Estimates, from a fitted model

For each compound: ML-estimated band gap [eV]; ML-estimated Debye temperature [K]; ML-estimated formation energy [eV/atom]
YMoN<sub>3</sub> | 1.7, 421, -0.99
Eu<sub>1.88</sub>Ba<sub>0.12</sub>CN<sub>2</sub>Cl<sub>2</sub> | 2.9, 228, -1.74
Yb<sub>1.95</sub>Al<sub>0.05</sub>O<sub>3</sub> | 5.0, 390, -3.75
Zn<sub>3.68</sub>Be<sub>0.32</sub>S<sub>3</sub> | 3.0, 339, -0.90
Ba4MoN4Cl2 | 2.5, 207, -1.49
LiBr<sub>0.11</sub>Cl<sub>0.89</sub> | 8.5, 380, -2.08
Al<sub>1.4</sub>Y<sub>0.6</sub>Se<sub>3</sub> | 2.5, 256, -1.42
Li<sub>0.2</sub>Zn<sub>0.1</sub>Cd<sub>0.9</sub>P<sub>2</sub> [#98] | 1.6, 299, -0.24